Estimates for ideal, clean interfaces

| Formula | Theory | Remark | Work of separation W_sep [J m-2] |
|---|---|---|---|
| Pnma PdGe(101) on I4/mcm Co2B(110) | surrogate r2SCAN+rVV10 | - | 4.21 |
| HfH₂ (112) on Ni₃C (11-23) | surrogate r2SCAN+rVV10 | - | 3.5 |
| YH₂ (111) on PbBr₂ (001) | surrogate r2SCAN+rVV10 | this method failed a lab check: work of separation | 0.8 |
| P-6m2 MoP(10-11) on Cmcm NiB(110) | surrogate r2SCAN+rVV10 | - | 3.57 |
| Pm-3m ThRh3(100) on Pm-3m Pd3Sn(100) | surrogate r2SCAN+rVV10 | - | 4.45 |
| ZrS₂ (0001) on cubic GaN (110) | surrogate r2SCAN+rVV10 | - | 0.44 |
| Hf₂Ge (211) on SrMg (100) | surrogate r2SCAN+rVV10 | - | 2.1 |
| ZrB₂ (10-11) on CoGa₃ (111) | surrogate r2SCAN+rVV10 | - | 2.59 |
| Sr₃SiO (001) on AlAs (110) | surrogate r2SCAN+rVV10 | - | 1.02 |
| TaC (100) on PdHg (101) | surrogate r2SCAN+rVV10 | - | 2.01 |
| VFeSb (110) on KYS₂ (10-14) | surrogate r2SCAN+rVV10 | - | 0.89 |
| LuIr₂ (111) on SrMg₂N₂ (0001) | surrogate r2SCAN+rVV10 | this method failed a lab check: work of separation | 1.96 |
| Dy (0001) on SnSe (100) [Pnma] | surrogate r2SCAN+rVV10 | this method failed a lab check: work of separation | 1.95 |
| P42/ncm AuI(001) on Fdd2 Ba3P4(110) | surrogate r2SCAN+rVV10 | - | 0.51 |
| C2/m TiO(001) on Im-3m Ta(111) | surrogate r2SCAN+rVV10 | - | 3.21 |
| TaN (10-10) [P-62m] on BaBr₂ (100) | surrogate r2SCAN+rVV10 | this method failed a lab check: work of separation | 1 |
| WB₂ (0001) on Ni (111) | surrogate r2SCAN+rVV10 | - | 5.44 |
| Ti₆O (0001) on LaCu₂ (0001) | surrogate r2SCAN+rVV10 | - | 3.63 |
| SrO (100) on AgCuS (010) | surrogate r2SCAN+rVV10 | - | 0.38 |
| NdCd (110) on Cu₁₅Si₄ (110) | surrogate r2SCAN+rVV10 | - | 2.56 |
| P63/mmc Be(0001) on I-42d CdGeAs2(101) | surrogate r2SCAN+rVV10 | this method failed a lab check: work of separation | 0.88 |
| V₃B₄ (001) on BaSnO₃ (100) | surrogate r2SCAN+rVV10 | this method failed a lab check: work of separation | 3.83 |
| Cu (100) on RuO₂ (101) | surrogate r2SCAN+rVV10 | - | 1.95 |
| Ca (111)/BeAl₂O₄ (100) (olivine type) | surrogate r2SCAN+rVV10 | this method failed a lab check: a work of adhesion's change between two substrates | 1.99 |
| Fm-3m Ir(110) on P41212 TeO2(110) | surrogate r2SCAN+rVV10 | this method failed a lab check: work of separation | 2.07 |
| HfN (100) on RuSi (110) | surrogate r2SCAN+rVV10 | this method failed a lab check: work of separation | 2.81 |
| AuZn (110) on Mg (10-10) | surrogate r2SCAN+rVV10 | - | 2.06 |
| GeSe (001) on CaMg₂As₂ (0001) | surrogate r2SCAN+rVV10 | - | 0.4 |
| TaB₂ (10-12) on CaGa₂As₂ (11-20) | surrogate r2SCAN+rVV10 | this method failed a lab check: work of separation | 2.34 |
| VN (100) on FeAl₃Si₂ (001) | surrogate r2SCAN+rVV10 | - | 2.5 |
| Pb (111) on Ni₃N (10-11) | surrogate r2SCAN+rVV10 | - | 2.81 |
| Cmcm YSi(111) on Fm-3m Rb2S(111) | surrogate r2SCAN+rVV10 | this method failed a lab check: work of separation | 0.38 |